Estimated by a model fitted to DFT

We ran ML-r2SCAN+rVV10 on hexagonal WC (11-20) on orthorhombic ZrGe2 (001) and found that its work of separation per unit area is 3.18 J/m2. We ran ML-r2SCAN+rVV10 on P63/mmc V2AlC(0001) on R-3m Sr2NI(10-14) (remark: this method failed a lab check: work of separation) and found that its work of separation per unit area is 1.06 J/m2. We ran ML-r2SCAN+rVV10 on rhombohedral Sb2TeSe2 (0001) on trigonal SrMg2N2 (10-11) and found that its work of separation per unit area is 0.46 J/m2. We ran ML-r2SCAN+rVV10 on Rh(001) on CaF2(110) (fluorite structure) (remark: this method failed a lab check: a work of adhesion's change between two substrates) and found that its interface separation energy is 0.72 J/m2.